Estimates, from a fitted model

# ML-estimated formation energy [eV/at.]; ML-estimated highest phonon frequency [cm⁻¹]
CoH<sub>8</sub>WO<sub>8</sub> = -1.29 3100
Be<sub>2</sub>Bi = 0.20 530
NdOs2 = -0.14 250
Sr<sub>2</sub>CrSe<sub>2</sub>PbO<sub>12</sub> = -1.77 950
MoH<sub>3</sub>N<sub>3</sub> = -0.14 3000
ErFeAs<sub>2</sub> = -0.83 260
Sc<sub>2</sub>Ti<sub>2</sub>O<sub>7</sub> = -3.56 820
TbAl<sub>3</sub> (terbium trialuminide) = -0.46 320